Formula, Space group, Functional, Polaronic electron mass [mₑ]
Ba3Al3N5, C2/c, ML-DFT-r2SCAN, 1.78
CrO3, P-1, ML-DFT-r2SCAN, 10.5
Na2AsPSe4, P1, ML-r2SCAN+rVV10 and r2SCAN, 0.89
GdHfTaO6, P21/c, ML-DFT-r2SCAN, 7.9
Li4B3AuF16, R-3, ML-DFT-r2SCAN, 14.0
YMg2Zr2FeO10, P1, ML-DFT-r2SCAN, 9.1
BiAmO3, Pnma, ML-DFT-r2SCAN, 4.1
C14H23NO2, P-1, ML-DFT-r2SCAN, 8.7
Ba5Ra5Al6Ga6O28, Amm2, ML-DFT-r2SCAN, 0.68
NaSbF4, P21/c, ML-r2SCAN+rVV10 and r2SCAN, 5.0
LaAsS3, Pna21, ML-DFT-r2SCAN, 2.24
thallium lead hafnium selenide Tl2PbHfSe4, C2/c, ML-r2SCAN+rVV10 and r2SCAN, 0.328
La3AlZn7Fe14O34, P-1, ML-DFT-r2SCAN, 4.1
NdCaPO, P4/nmm, ML-DFT-r2SCAN, 0.48
maleevite (BaSi2B2O8), -, ML-DFT-r2SCAN, 0.89
lanthanum bismuth sulfide La4Bi2S9, Pnma, ML-r2SCAN+rVV10 and r2SCAN, 0.96